Estimates, from a fitted model

# ML-estimated lattice parameter a [Å]; ML-estimated room-temperature thermal conductivity [W/m·K]
Cr0.81Ru0.19 (Im-3m) is 4.105, 18.8
Ir0.1Rh0.9 (P63/mmc) is 4.673, 119
La1.96Nd0.04O3 (P-3m1, trigonal) is 4.252, 2.73
FeInF6 (R-3, rhombohedral) is 5.406, 4.03
Li7F3O2 (I4/mmm, tetragonal) is 3.555, 7.3
Sn2.9Si0.1N4 (Fd-3m) is 8.84, 22.8
LaYV2S8 (I4_1/amd, tetragonal) is 9.18, 1.92
Ba2Na3B6BrO12 (P6_3/m, hexagonal) is 9.57, 1.68